Surrogate-model predictions for known or invented materials:

* BiInO2F2(010) surface (P2/c): ML-r²SCAN+rVV10 surface energy 0.61 J/m²
* Pd8AuGa2 (C2/m), (51-1) surface: ML-r2SCAN meta-GGA surface energy 1.39 J/m²
* Ca2SrN2(110) surface (I4/mmm): ML-r2SCAN meta-GGA surface energy 0.58 J/m²
* La2InBa(211) surface (Fm-3m): ML-r2SCAN meta-GGA surface energy 0.62 J/m²